Properties predicted by machine learning for materials that may not exist (not first-principles results):

According to ML-DFT (r2SCAN), Nb<sub>6</sub>CuRhO<sub>14</sub> (Pmm2, orthorhombic) has a G-modulus of 64 GPa.

According to ML-r²SCAN+U, PbMg2F6 (P-31m) has a G-modulus of 30.5 GPa.

According to ML-DFT (r2SCAN), Sc<sub>4</sub>Cu<sub>3</sub>As<sub>8</sub>Au (P4/mmm, tetragonal) has a G-modulus of 37.6 GPa.

According to ML-DFT (r2SCAN), Na<sub>8</sub>GeSb<sub>3</sub>P (Fd-3m, cubic) has a G-modulus of 13.7 GPa.

At the ML-DFT (r2SCAN) level, MoSi (I4/mmm) shows a G-modulus of 144 GPa.

According to ML-r²SCAN+rVV10, Ca<sub>5</sub>Pt<sub>2</sub>Nb (I4/mcm, tetragonal) has a G-modulus of 21.0 GPa.

According to ML-DFT (r2SCAN), CaCu<sub>2</sub>GeSe<sub>4</sub> (P-1, triclinic) has a G-modulus of 19.0 GPa.

At the ML-DFT (r2SCAN) level, Zr<sub>6</sub>Nb<sub>2</sub>O<sub>17</sub> (C2, monoclinic) shows a G-modulus of 69 GPa.

According to ML-r²SCAN+rVV10, Ge<sub>8</sub>Se<sub>7</sub>O (R3m, rhombohedral) has a G-modulus of 20.9 GPa.

At the ML-DFT (r2SCAN) level, SrCdZn<sub>2</sub>S<sub>4</sub> (I-42m, tetragonal) shows a G-modulus of 17.8 GPa.

At the ML-r²SCAN+rVV10 level, Cs<sub>2</sub>BePdCl<sub>6</sub> (I4/mmm, tetragonal) shows a G-modulus of 9.2 GPa.

At the ML-r²SCAN+rVV10 level, Na<sub>2</sub>Th<sub>2</sub>Ir<sub>5</sub>Si<sub>5</sub> (P4/nmm, tetragonal) shows a G-modulus of 47.8 GPa.